1. BaCrSnTe2 (space group Pmmn): ML-r2SCAN ΔH_f -0.89 eV/atom
2. V5Si3 (100) [I4/mcm] on SrMg2N2 (0001) [P-3m1]: ML-r2SCAN+rVV10 with HSE06 band edges (remark: this method failed a lab check) barrier height Φ_Bn 0.88 eV
3. Ir4B (space group Cmcm): ML-r2SCAN bulk modulus K 328 GPa
4. CuTa gate on a-HfO2: ML-r2SCAN (remark: a learned potential made the glass) unrelaxed W_sep 1.99 J/m²
5. Zr6PdPt (space group I4/mmm), (112) surface: ML-RPBE H adsorption energy (RPBE) -0.97 eV
6. BaSr3Ca8Al8Sn (space group Cm): ML-r2SCAN bulk modulus K 32.3 GPa
7. CeO2 (110) (fluorite type) covered by Cu (001): ML-r2SCAN+rVV10 (remark: this method failed a lab check) separation work 1.40 J/m²
8. SrMgFeNbO6 (space group Cc), (111) surface: ML-r2SCAN surface energy σ 1.16 J/m²
9. (11-20) Rb3Ti12GaN14 surface (space group P-6): ML-r2SCAN WF 2.49 eV
10. amorphous Y0.97Si0.03O0.957N0.372: ML-r2SCAN+rVV10 (remark: a learned potential made the glass) elastic modulus 106 GPa
11. ML MoSe2 supported on Pb (111): ML-r2SCAN+rVV10 with HSE06 band edges (remark: this method failed a lab check) barrier height Φ_Bn 0.48 eV
12. Ir(OH)3 (space group P212121), temperature: 300: ML-r2SCAN average LTC at 300 K excluding isotope scattering, from r2SCAN Boltzmann transport calculations 14.2 W/(m K)